Q: What does ML-r²SCAN+rVV10 give for the (100) surface of AgCdAsSe4 (I-4)?
A: The ionization energy is 5.7 eV.

Task: estimate the ML-r2SCAN result for the (0001) surface of CaMg2As2 (P-3m1).
Answer: ionization energy 3.9 eV

Q: What does ML-r²SCAN+U give for a (010) slab of Cr2O2(TeO3) (P-1)?
A: The ionization energy is 5.0 eV.

Q: What does ML-r2SCAN give for the MgSiO3(010) surface (Cmcm)?
A: The ionization energy is 5.9 eV.

Task: estimate the ML-r2SCAN result for the GaTa7Nb7ReO40(11-1) surface (Cm).
Answer: ionization energy 7.5 eV

Task: estimate the ML-r²SCAN+rVV10 result for the C12H14N2O10U(023) surface (P-1).
Answer: ionization energy 6.7 eV

Task: estimate the ML-r2SCAN result for the (13-3) surface of Na2CO3 (C2/c).
Answer: ionization energy 4.9 eV

Q: What does ML-r2SCAN give for the Rb2AuBi(010) surface (P21/m)?
A: The ionization energy is 2.1 eV.

Task: estimate the ML-r2SCAN result for the Rb4Hf2ZrSn2O12(11-20) surface (P-3m1).
Answer: ionization energy 5.7 eV

Task: estimate the ML-r2SCAN result for the (001) surface of Sr2ZrO4 (P42/ncm).
Answer: ionization energy 4.4 eV

Q: What does ML-r2SCAN give for the ZrNBr(001) surface (P4/nmm)?
A: The ionization energy is 6.7 eV.

Q: What does ML-r2SCAN give for the NaPdMnO4(20-1) surface (P21)?
A: The ionization energy is 4.3 eV.

Task: estimate the ML-r2SCAN result for the LiGdAuAl(111) surface (F-43m).
Answer: ionization energy 3.1 eV

Task: estimate the ML-r2SCAN result for the (010) surface of PtTa7Nb7WO40 (Cm).
Answer: ionization energy 7.4 eV

Q: What does ML-r2SCAN give for the (0001) surface of CaPtNpO6 (P-31c)?
A: The ionization energy is 5.7 eV.

Q: What does ML-r²SCAN+rVV10 give for the CaV2O6(001) surface (Cmce)?
A: The ionization energy is 7.4 eV.

Q: What does ML-r²SCAN+U give for the Sm2Nb2Sb2O13(101) surface (Pban) (remark: 4f levels left out)?
A: The ionization energy is 6.8 eV.

Q: What does ML-r2SCAN give for the (110) surface of AgP4N7 (Pmn21)?
A: The ionization energy is 5.9 eV.

Task: estimate the ML-PBEsol result for the Cd3Ga3SbGe2O14(10-10) surface (P321).
Answer: ionization energy 7.0 eV

Q: What does ML-r²SCAN+rVV10 give for the (O2)CoF6(011) surface (Immm)?
A: The ionization energy is 9.1 eV.

Task: estimate the ML-r²SCAN+rVV10 result for the RbNa2LaCl6(11-20) surface (R3).
Answer: ionization energy 7.3 eV

Task: estimate the ML-r2SCAN result for the LiF(20-21) surface (P63/mmc).
Answer: ionization energy 8.0 eV

Q: What does ML-r²SCAN+U give for the (110) surface of ZnNiGe2O6 (C2/c)?
A: The ionization energy is 7.3 eV.

Task: estimate the ML-r²SCAN+U result for the AlVO4(110) surface (C2/m).
Answer: ionization energy 7.3 eV